Keep in mind that the ML-estimated refractive index of KCF5 is 1.27. Keep in mind that the ML-estimated refractive index of Tb3HgH6Br4 is 2.22. Keep in mind that the ML-estimated refractive index of Ag2Mn2O12Se3 is 1.85. Keep in mind that the ML-estimated refractive index of LiBW2O8 (space group I4_1/a, No. 88) is 2.05.